Surrogate-model predictions

| Crystal | Space group | Case | Theory | Result |
|---|---|---|---|---|
| TiC | - | Li_Ti + V_Ti complex, rock-salt | ML-predicted r2SCAN | activation energy for migration 4.58 eV |
| BAs | - | vacancy-assisted Ca on B sites (with V_B) in charge state -2, zinc-blende | ML-estimated r2SCAN | migration barrier 3.77 eV |
| SiC | P63mc | interstitial N atom in charge state +1, 4H | surrogate r2SCAN | migration barrier 2.48 eV |
| silicon | - | In interstitial carrying total charge +3 | estimated HSE06 | migration barrier 1.32 eV |
| Ru | P63/mmc | Sb migration by the vacancy mechanism, hcp, on Ru's site, paired with a vacancy of Ru | surrogate r2SCAN | energy barrier for diffusion (excluding formation) 2.47 eV |
| Al2O3 | - | Cu(i) in the 0 charge state, corundum | ML-predicted HSE06 | long-range migration barrier 1.48 eV |
| bixbyite Sc2O3 | - | substitutional C on the Sc sublattice diffusing with a Sc vacancy [-2] | ML-predicted HSE06 | kinetic barrier to long-range diffusion 2.68 eV |
| bulk 2H-WS2 | - | interstitial Cu atoms in charge state 0 | ML-r2SCAN | kinetic barrier to long-range diffusion 0.62 eV |
| CdTe | - | Ta_Cd–V_Cd complex with charge 0, zinc-blende | ML-predicted HSE06 | hopping barrier for long-range diffusion 1.53 eV |
| MgO | Fm-3m | interstitial Mn atoms [+3], rock-salt | ML-HSE06 | migration barrier 1 eV |
| NiSi | Pnma | Ca on the Ni site paired with a Ni vacancy, orthorhombic | estimated r2SCAN | migration energy 2.46 eV |
| AlAs | - | -1 state of P(i), zinc-blende | surrogate HSE06 | migration barrier 0.97 eV |